# Approximate values from a learned model for materials that may not exist (not first-principles results)

When NiSi<sub>2</sub>(111)/ML MoTe<sub>2</sub> is calculated with ML-r²SCAN+rVV10, the unrelaxed separation energy per unit area is 0.44 J/m².

When RuO<sub>2</sub>(110)/ML GaSe is calculated with ML-r²SCAN+rVV10, the unrelaxed separation energy per unit area is 0.35 J/m².

When monolayer TiS3 on HfN(100) is calculated with ML-r²SCAN+rVV10, the unrelaxed separation energy per unit area is 3.54 J/m².

When monolayer α-In2Se3 (octahedral In down) on NiSi2(110) is calculated with ML-r²SCAN+rVV10, the unrelaxed separation energy per unit area is 0.71 J/m².

We ran ML-r²SCAN+rVV10 on monolayer PtTe2 on PtTe and found that its unrelaxed separation energy per unit area is 0.45 J/m².

We ran ML-r²SCAN+rVV10 on Pd(111)/ML GaTe and found that its unrelaxed separation energy per unit area is 1.44 J/m².

When monolayer WSSe (S side down) on Rh(110) is calculated with ML-r²SCAN+rVV10, the unrelaxed separation energy per unit area is 1.63 J/m².

When PdTe<sub>2</sub>/ML MoTe<sub>2</sub> is calculated with ML-r²SCAN+rVV10, the unrelaxed separation energy per unit area is 0.31 J/m².